ML-HSE06 gives SrNd2ZrB2O9 (P-1, No. 2) (remark: 4f levels left out) a predicted band gap Eg of 5.9 eV.

ML-HSE06 predicts that Ga24MoB7N32 (P1, No. 1) has an ion-clamped dielectric constant of 5.4.

ML-r2SCAN+rVV10 predicts that Sm2AsPO8 (I41/amd) (remark: 4f levels left out) has a predicted band gap Eg of 5.2 eV.

ML-r2SCAN predicts that the (21-30) face of MoH2 (P6_3/mmc, No. 194) has an electron work function of 4.1 eV.

ML-r2SCAN+rVV10 with HSE06 band edges predicts that the hexagonal InN (10-10)/rhombohedral MgPdF6 (0001) interface has a valence band lineup (InN measured from MgPdF6) of 2.7 eV.

ML-r2SCAN with HSE06 band edges gives the Zr2Ga/InAlAs2 (001) metal-semiconductor junction (remark: this method failed a lab check) a Schottky barrier Φn of 0.4 eV.

ML-r2SCAN+rVV10 gives amorphous Sb50As30Se20 (remark: a learned potential made the glass) a ρ of 5.7 g/cm^3.

an ML model of the study of a defect (r2SCAN, against HSE06's band edges) predicts that H_i in SiS2 (P3_221, No. 154) (remark: further charges may be stable) has an energy of formation of the defect with the Fermi energy at the gap centre, in the growth limit that favours it of 1.7 eV.